formula & space group & functional & total DOS at the Fermi energy [per eV per atom] \\
\hline
La2MnAl3 & R-3m, rhombohedral & ML-DFT (r2SCAN) & 0.542 \\
Ba8Pd2In & C2/m, monoclinic & ML-DFT (r2SCAN) & 0.79 \\
Mg3PtS4 & P-43m & ML-r2SCAN+rVV10 & 0.308 \\
LiCoZn2 & P4/mmm, tetragonal & ML-DFT (PBEsol) & 0.377 \\